ML-HSE06 with spin–orbit coupling gives InP/In0.625Ga0.375As on AlP0.75Sb0.25(001) (remark: this method failed a lab check) a hole barrier from the first layer into the second of -0.52 eV. ML-HSE06 with spin–orbit coupling predicts that AlGaP (Al content 50%)/AlGaP (Al content 68.75%), strained to AlP (001) (remark: this method failed a lab check) has a hole barrier from the first layer into the second of 0.11 eV. ML-HSE06 with spin–orbit coupling gives Al0.125Ga0.875As0.0625N0.9375/InSb on Al0.125Ga0.875Sb(001) (remark: this method failed a lab check) a hole barrier from the first layer into the second of -1.21 eV. ML-HSE06 with spin–orbit coupling gives In0.1875Al0.8125As0.6875P0.3125/In0.4375Ga0.5625As0.9375P0.0625, strained to GaP0.875Sb0.125 (001) (remark: this method failed a lab check) a hole barrier from the first layer into the second of -0.69 eV. ML-HSE06 with spin–orbit coupling gives SiGe (Ge content 93.75%)/AlAs, strained to Si0.71875Ge0.28125 (001) (remark: this method failed a lab check) a hole barrier from the first layer into the second of 1.18 eV. ML-HSE06 with spin–orbit coupling gives SiGe (Ge content 40.625%)/SiSn (Sn content 3.125%), strained to Ge (110) (remark: this method failed a lab check) a hole barrier from the first layer into the second of 0.16 eV. ML-HSE06 with spin–orbit coupling gives Al0.75Ga0.25As0.4375Sb0.5625/In0.25Al0.75As0.875P0.125 on InP(001) (remark: this method failed a lab check) a hole barrier from the first layer into the second of 0.51 eV. ML-HSE06 with spin–orbit coupling predicts that In0.6875Ga0.3125As0.1875P0.8125/InAs, strained to GaAs (110) (remark: this method failed a lab check) has a hole barrier from the first layer into the second of -0.62 eV. ML-HSE06 with spin–orbit coupling predicts that In0.6875Al0.3125As0.6875P0.3125/InGaAs (In content 31.25%), strained to GaAs (001) (remark: this method failed a lab check) has a hole barrier from the first layer into the second of -0.22 eV. ML-HSE06 with spin–orbit coupling gives InAlAs (In content 62.5%)/InP, strained to In0.75Al0.25As (001) (remark: this method failed a lab check) a hole barrier from the first layer into the second of 0.19 eV. ML-HSE06 with spin–orbit coupling predicts that ZnCdSe (Zn content 43.75%)/InGaP (In content 31.25%), strained to Al0.5Ga0.5P (110) (remark: this method failed a lab check) has a hole barrier from the first layer into the second of -0.17 eV. ML-HSE06 with spin–orbit coupling gives HgZnTe (Hg content 50%)/Al0.5625Ga0.4375As0.125Sb0.875, strained to CdTe (110) (remark: this method failed a lab check) a hole barrier from the first layer into the second of -0.26 eV. ML-HSE06 with spin–orbit coupling gives GaP0.1875Sb0.8125/CdS0.375Te0.625 on CdS0.375Te0.625(110) (remark: this method failed a lab check) a hole barrier from the first layer into the second of 0.97 eV. ML-HSE06 with spin–orbit coupling gives AlP0.375Sb0.625/AlAs0.125Sb0.875 on GaSb(001) (remark: this method failed a lab check) a hole barrier from the first layer into the second of -0.07 eV. ML-HSE06 with spin–orbit coupling predicts that AlSb/In0.375Al0.625As0.5Sb0.5, strained to InAs (001) (remark: this method failed a lab check) has a hole barrier from the first layer into the second of 0.14 eV. ML-HSE06 with spin–orbit coupling predicts that InGaP (In content 12.5%)/AlGaP (Al content 50%), strained to GaAs (001) (remark: this method failed a lab check) has a hole barrier from the first layer into the second of 0.26 eV.